According to ML-r²SCAN+U, LuBi3O6 (Cm) (remark: without LO-TO splitting) has an ω_max(Γ) of 601 1/cm.
According to ML-r²SCAN+U, Zr31RuO64 (P-42m) (remark: without LO-TO splitting) has an ω_max(Γ) of 750 1/cm.